Machine-learning estimates, not calculations

formula  functional  remark  result
Ca4P2O(001) (I4/mmm) on top of HgCdTe2(112) (P-4m2) [zincblende (110)]  ML-r²SCAN+rVV10  -  work of interfacial separation 0.5 J/m^2
Li2O(111)–Ag(111) interface  ML-r²SCAN+rVV10  this method failed a lab check: a work of adhesion's change between two substrates  work of separation (WoS) 0.6 J/m^2